Estimates for ideal, clean interfaces

ML-estimated r2SCAN+rVV10 run on Pm-3m ZrIr3(100) on Fd-3m Si(100) (remark: this method failed a lab check: work of separation) finished: interfacial work of separation = 5.86 J/m2
ML-estimated r2SCAN+rVV10 run on film of trigonal Ni2In3 (10-10) on cubic CoSi2 (110) finished: interfacial work of separation = 2.71 J/m2
ML-estimated r2SCAN+rVV10 run on film of orthorhombic CrB (111) on chalcopyrite-type CuPN2 (101) (remark: this method failed a lab check: work of separation) finished: interfacial work of separation = 2.41 J/m2
ML-estimated r2SCAN+rVV10 run on film of cubic TiN (100) on rhombohedral Sr2NI (11-20) (remark: this method failed a lab check: work of separation) finished: interfacial work of separation = 0.57 J/m2
ML-estimated r2SCAN+rVV10 run on Re(0001) on RuSi(110) (caesium chloride structure) (remark: this method has passed no lab check, and failed one on pairs that react) finished: interfacial work of separation = 4.68 J/m2
ML-estimated r2SCAN+rVV10 run on film of bcc V (110) on monoclinic CuAl (001) finished: interfacial work of separation = 3.97 J/m2
ML-estimated r2SCAN+rVV10 run on film of Na (110) on Sc-ended ScB2 (11−21) (remark: this method has passed no lab check, and failed one on pairs that react) finished: interfacial work of separation = 0.78 J/m2
ML-estimated r2SCAN+rVV10 run on film of cubic HfRu (100) on CsCl-type HoHg (110) finished: interfacial work of separation = 3.42 J/m2
ML-estimated r2SCAN+rVV10 run on film of WC-type MoP (10-10) on orthorhombic CaTi2O4 (021) finished: interfacial work of separation = 2.97 J/m2
ML-estimated r2SCAN+rVV10 run on film of hexagonal Zn (10-10) on CdSb-type ZnAs (100) (remark: this method failed a lab check: work of separation) finished: interfacial work of separation = 0.83 J/m2
ML-estimated r2SCAN+rVV10 run on film of hexagonal Pt2Ge (10-11) on cubic BaTe (100) (remark: this method failed a lab check: work of separation) finished: interfacial work of separation = 1.15 J/m2
ML-estimated r2SCAN+rVV10 run on P63/mmc Er(10-10) on Fm-3m CaS(100) (remark: this method failed a lab check: work of separation) finished: interfacial work of separation = 0.92 J/m2